Compound, Space group, Case, Functional, Remark, Result
Mn3Fe4PbF22, Pmn21, -, ML-r2SCAN+U, -, electron effective mass 17 m0
(Al2O3)0.93(P2O5)0.07 glass, -, -, ML-r2SCAN+rVV10, a learned potential made the glass, energy of formation -3.2 eV per atom
Ba3SrSi2, P21/m, (010)-oriented surface, ML-r2SCAN, -, work function Φ 2.1 eV
C7H7ClN4, P21/c, -, ML-r2SCAN+rVV10, -, electron effective mass 5 m0